Estimates, from a fitted model

# ML-estimated elastic constant C44 [gigapascals]; ML-estimated incompressibility [GPa]; ML-estimated Young's modulus [gigapascals]; ML-estimated formation enthalpy [eV/at.]; ML-estimated mean atomic volume [Å³]
Gd3VIr3O13: 56 168 165 -2.32 12.41
Cr2Rb9F15: 13.8 35.9 42.5 -3.05 18.74
BiTi: 55 72 101 -0.38 23.6
NbNaCs2Br6: 7.0 15.4 19.8 -1.70 33.4
cubic PbMg0.2Nb0.8O3 [Pm-3m]: 61 103 131 -2.29 13.52
Fe1.4Cr0.6S3: 38.3 65 88 -0.68 16.92
Dy0.47V0.53: 22.4 65 62 0.06 21.9
W2Pd: 128 278 303 0.01 15.39
Ba2MnO0.59Cl3.41: 17.4 36.8 44.6 -2.55 26.3
Re0.33Os0.67: 230 394 601 -0.12 14.16
Ca2ScSiAgGe: 43.1 62 100 -0.65 22.7
LiCdF3: 25.6 69 75 -2.69 11.72
Pt1.1Fe0.9O3: 65 229 198 -1.09 10.83
TmB2SbRh2: 52 175 160 -0.69 14.52
SPdV: 55 126 126 -0.71 14.76
CoVC: 150 268 345 -0.32 9.71
cubic NbMn [Pm-3m]: 78 169 228 -0.14 14.40
Ca9Si3GeO17: 57 102 132 -3.29 13.12
Br0.02F1.98: 2.05 5.1 9.3 -0.26 14.75
CoC0.744Ge0.186: 106 220 249 0.06 9.24
Gd2FeRuS6: 36.2 82 95 -1.41 19.21
Fe0.15Mn0.85: 115 112 176 -0.04 12.47
tetragonal GaAl [P4/mmm]: 22.7 66 70 -0.04 17.59
Mg4O: 33.0 55 74 -0.90 17.48
Pd12Y: 72 176 143 -0.23 15.56
LaCdO3: 40.9 120 113 -2.52 14.79
Mn2.43Fe0.47Ca0.114Sr0.006Al1.98Si3O12: 96 178 235 -2.93 9.83
Mg0.99Mn0.01O2H2: 21.8 40.8 88 -1.92 8.19
cubic Mo3Sb5.07Te1.93 [Im-3m]: 75 107 155 -0.18 22.4
CuYO4: 55 128 146 -1.86 11.91
Sm6SO12: 62 146 149 -3.47 14.24
Ta0.87W0.13: 83 208 209 -0.03 17.77